Estimates for ideal, clean interfaces

Formula & Functional & Remark & Result \\
\hline
RbLaO2(0001) deposited on calcium hydride (100) & ML-predicted r²SCAN+rVV10 & - & work per unit area to separate the interface into two free surfaces 0.26 J/m2 \\
P63/mmc La(0001) on Fm-3m LuN(100) & ML-predicted r²SCAN+rVV10 & this method failed a lab check: work of separation & work per unit area to separate the interface into two free surfaces 1.49 J/m2 \\
Pmc21 InGaN2(100) [wurtzite (11-20)] on Fd-3m Ge(110) & ML-predicted r²SCAN+rVV10 & - & work per unit area to separate the interface into two free surfaces 1.73 J/m2 \\
HfRu(100) deposited on aluminum tantalate (010) & ML-predicted r²SCAN+rVV10 & this method failed a lab check: work of separation & work per unit area to separate the interface into two free surfaces 3.03 J/m2 \\
CoSn(10-10) deposited on potassium(110) & ML-predicted r²SCAN+rVV10 & - & work per unit area to separate the interface into two free surfaces 1.06 J/m2 \\
P63/mmc WS2(0001) on I-42d CuGaS2(103) & ML-predicted r²SCAN+rVV10 & - & work per unit area to separate the interface into two free surfaces 0.26 J/m2 \\
calcium carbonate (10-14) deposited on magnesium cyanamide (01-12) & ML-predicted r²SCAN+rVV10 & - & work per unit area to separate the interface into two free surfaces 0.93 J/m2 \\
P63/mmc PdTe(10-11) on P21/c ZrO2(110) & ML-predicted r²SCAN+rVV10 & this method failed a lab check: work of separation & work per unit area to separate the interface into two free surfaces 0.67 J/m2 \\
Mo2GaC(10-12) deposited on zinc fluoride (100) & ML-predicted r²SCAN+rVV10 & this method failed a lab check: work of separation & work per unit area to separate the interface into two free surfaces 1.17 J/m2 \\
lanthanum fluoride selenide (10-10) deposited on Ba2ZrO4(001) & ML-predicted r²SCAN+rVV10 & - & work per unit area to separate the interface into two free surfaces 0.85 J/m2 \\
titanium trialuminide (001) deposited on copper tantalum selenide (110) & ML-predicted r²SCAN+rVV10 & this method failed a lab check: work of separation & work per unit area to separate the interface into two free surfaces 1.49 J/m2 \\
YPd3(110) deposited on ilmenite-type calcium stannate (10-14) & ML-predicted r²SCAN+rVV10 & this method failed a lab check: work of separation & work per unit area to separate the interface into two free surfaces 2.04 J/m2 \\
cubic carbon(110) deposited on TbNiSb(110) & ML-predicted r²SCAN+rVV10 & - & work per unit area to separate the interface into two free surfaces 3.11 J/m2 \\
Mo-terminated trimolybdenum silicide (110) (A15 type)–thallium(0001) interface & ML-predicted r²SCAN+rVV10 & this method has passed no lab check, and failed one on pairs that react & reversible work per unit area to separate the interface into two free surfaces 2.23 J/m2 \\
Au(111) on Al-ended Ti2AlN(0001) (211 MAX structure) & ML-predicted r²SCAN+rVV10 & this method has passed no lab check, and failed one on pairs that react & reversible work per unit area to separate the interface into two free surfaces 3.28 J/m2 \\
Fm-3m Pb(100) on Pbcn W2C(111) & ML-predicted r²SCAN+rVV10 & - & work per unit area to separate the interface into two free surfaces 2.32 J/m2 \\
Fm-3m Al(100) on R-3 BaSnF6(11-20) & ML-predicted r²SCAN+rVV10 & this method failed a lab check: work of separation & work per unit area to separate the interface into two free surfaces 0.35 J/m2 \\
Ni2In3(0001) deposited on Bi2Te2Se(0001) & ML-predicted r²SCAN+rVV10 & this method failed a lab check: work of separation & work per unit area to separate the interface into two free surfaces 0.61 J/m2 \\
NbAu2(10-10) deposited on AlInAs2(100) [zincblende (110)] & ML-predicted r²SCAN+rVV10 & this method failed a lab check: work of separation & work per unit area to separate the interface into two free surfaces 2.26 J/m2 \\
titanium disilicide (010) [Cmcm] deposited on indium bismuthide (001) & ML-predicted r²SCAN+rVV10 & - & work per unit area to separate the interface into two free surfaces 1.22 J/m2 \\
F-43m SiGe(110) on C2/m MgV2O6(001) & ML-predicted r²SCAN+rVV10 & - & work per unit area to separate the interface into two free surfaces 0.87 J/m2 \\
Sr(111) on Al-ended Nb2AlC(0001) (211 MAX structure) & ML-predicted r²SCAN+rVV10 & this method has passed no lab check, and failed one on pairs that react & reversible work per unit area to separate the interface into two free surfaces 1.72 J/m2 \\
copper dialuminide (211) deposited on HfMo2(100) & ML-predicted r²SCAN+rVV10 & - & work per unit area to separate the interface into two free surfaces 4.3 J/m2 \\
titanium(0001) deposited on tantalum(V) nitride (001) & ML-predicted r²SCAN+rVV10 & this method failed a lab check: work of separation & work per unit area to separate the interface into two free surfaces 5.12 J/m2 \\